These calculated values have been blurred a little, so none is exact

formula & space group & case & method & (0/-1) acceptor level above the valence band [eV] \\
\hline
HfO2 & Pca21 & C on O's site next to La on Hf's site & approximate HSE06 & 3.42 \\